Machine-learning estimates, not calculations

monoclinic ZrO2 [P2_1/c, monoclinic], complex formed by substitutional calcium on the zirconium site and copper at an interstitial site / ML-predicted HSE06 / pair binding energy (Ca_Zr′ + Cu_i•• -> (Ca_Zr-Cu_i)•, > 0 is attractive): 1.3 eV